SiZrO4 (P21), neutral Si vacancy, Si-rich by ML-r²SCAN => change in total magnetic moment -0.01 μB
Pd₃WSe₈ (No. 187), neutral selenium vacancy, Se-rich conditions by ML-r2SCAN+rVV10 => change in total magnetic moment 0.00 μB
Cr₂Mn₃Te₈ (No. 164), neutral tellurium vacancy, Te-rich conditions by ML-r2SCAN+rVV10 => change in total magnetic moment 1.58 μB
dibismuth tetroxide (No. 62), neutral bismuth vacancy, Bi-rich conditions by ML-r2SCAN+U => change in total magnetic moment 0.88 μB
Bi₉Mn₂Sc₃ (No. 71), neutral bismuth vacancy, Bi-rich conditions by ML-r²SCAN => change in total magnetic moment 0.17 μB
Na2NpBr6 (P42/mnm), neutral Na vacancy, Na-rich by ML-r2SCAN+rVV10 => change in total magnetic moment -0.47 μB
Al₃GaN₄ (No. 8), neutral nitrogen vacancy, N-rich conditions by ML-r²SCAN => change in total magnetic moment 1.00 μB
Ca2SiSe4 (Pnma), neutral Se vacancy, Se-rich by ML-r²SCAN => change in total magnetic moment 0.00 μB